Approximate values: calculated results with some random noise added.

The approximate r2SCAN with HSE06 band edges functional places the hole barrier for HfNi2Ga on α-Ga2O3(0001) (remark: this method failed its lab check) at about 4.24 eV.
For a system consisting of In on α-Ga2O3(0001) (remark: this method failed its lab check), the approximate r2SCAN with HSE06 band edges hole barrier is about 3.12 eV.
If approximate r2SCAN+rVV10 with HSE06 band edges is used for a ZrNi<sub>3</sub>(10-10) contact to Ga<sub>2</sub>AsP(100) [zincblende (110)] (remark: this method failed a lab check: a barrier's change between two metals on one substrate), the resulting hole barrier is 0.76 eV.
The approximate r2SCAN with hybrid band edges functional places the hole barrier for amorphous Zr0.6Al0.4O1.8 on 4H-SiC (remark: a learned potential made the glass) at 2.4 eV.
In this work, the hole barrier for a FePt(001) contact to MgIn<sub>2</sub>S<sub>4</sub>(100) (remark: this method failed a lab check: a barrier's change between two metals on one substrate) at the approximate r2SCAN+rVV10 with HSE06 band edges level is 2.26 eV.
The short answer is that the approximate r2SCAN+rVV10 with HSE06 band edges hole barrier for a Cr<sub>2</sub>AlC(0001) contact to ZnSiO<sub>3</sub>(100) (remark: this method failed a lab check: a barrier's change between two metals on one substrate) is 4.4 eV.
